Predictions of a model fitted to DFT for real and hypothetical materials:

| Formula | Functional | Result |
|---|---|---|
| Ibam SiSe2 (100) with a P-3m1 CaMg2N2 (0001) overlayer | ML-r²SCAN+rVV10 with HSE06 band edges | valence-band offset (CaMg2N2 minus SiSe2) 2.19 eV |
| P42/nmc HfO2 (100) with a Pnma La2TiO5 (001) overlayer | ML-r²SCAN+rVV10 with HSE06 band edges | valence-band offset (La2TiO5 minus HfO2) -0.10 eV |
| Pnma Ca3AsN(100) on Pca21 Bi2MoO6(100) | ML-r²SCAN+rVV10 with HSE06 band edges | valence-band offset (Ca3AsN minus Bi2MoO6) 2.62 eV |
| I4/mmm KAgO (101) with a Fd-3m MgAl2O4 (100) overlayer | ML-r²SCAN+rVV10 with HSE06 band edges | valence-band offset (MgAl2O4 minus KAgO) -2.31 eV |
| P2/c NiWO4(010) on F-43m GaAs(100), fit 2 | ML-r²SCAN+rVV10 with HSE06 band edges | valence-band offset (NiWO4 minus GaAs) -3.10 eV |
| Pm-3m K3AuO (110) with a P-4m2 InGaAs2 (112) [zincblende (110)] overlayer | ML-r²SCAN+rVV10 with HSE06 band edges | valence-band offset (InGaAs2 minus K3AuO) -0.26 eV |
| 4H SiC (0001)B with a Pmc21 AlInN2 (110) [wurtzite (10-10)] overlayer, fit 2 | ML-r²SCAN+rVV10 with HSE06 band edges | valence-band offset (AlInN2 minus SiC) -0.90 eV |
| R-3 YI3(0001) on P3121 GeO2(10-10) | ML-r²SCAN+rVV10 with HSE06 band edges | valence-band offset (YI3 minus GeO2) 2.82 eV |
| Fd-3m La2Zr2O7 (110) with a Pm-3m K3OI (100) overlayer | ML-r²SCAN+rVV10 with HSE06 band edges | valence-band offset (K3OI minus La2Zr2O7) 1.71 eV |
| Fm-3m BaTe (100) with a Fm-3m LiF (100) overlayer | ML-r²SCAN+rVV10 with HSE06 band edges | valence-band offset (LiF minus BaTe) -5.38 eV |
| Pmc21 AlGaN2 (110) [wurtzite (10-10)] with a P4mm PbTiO3 (100) overlayer, fit 2 | ML-r²SCAN+rVV10 with HSE06 band edges | valence-band offset (PbTiO3 minus AlGaN2) -0.16 eV |
| R-3 ZnPtF6 (01-12) with a Fm-3m K2PtCl6 (100) overlayer | ML-r²SCAN+rVV10 with HSE06 band edges | valence-band offset (K2PtCl6 minus ZnPtF6) 2.79 eV |
| Fm-3m ZrO2 (110) with an Ia-3 Mg3P2 (110) overlayer | ML-r²SCAN+rVV10 with HSE06 band edges | valence-band offset (Mg3P2 minus ZrO2) 2.75 eV |
| Pca21 ZrO2(110) on Imma Ca3GeO(121) | ML-r²SCAN+rVV10 with HSE06 band edges | valence-band offset (ZrO2 minus Ca3GeO) -5.03 eV |
| Fm-3m Cs2TeCl6 (111) with a Fm-3m CaF2 (111) overlayer | ML-r²SCAN+rVV10 with HSE06 band edges | valence-band offset (CaF2 minus Cs2TeCl6) -2.85 eV |
| P-3m1 SrMg2N2 (0001) with a P4/nmm LaOCl (001) overlayer | ML-r²SCAN+rVV10 with HSE06 band edges | valence-band offset (LaOCl minus SrMg2N2) -4.37 eV |